compound	theory	V_CPD [eV]
hexagonal Ru₂B₃(10-10) on fcc Cu(111)	ML-r²SCAN+rVV10	0.27
cubic CoSi₂(110) on trigonal ZrTe₂(0001)	ML-r²SCAN+rVV10	0.02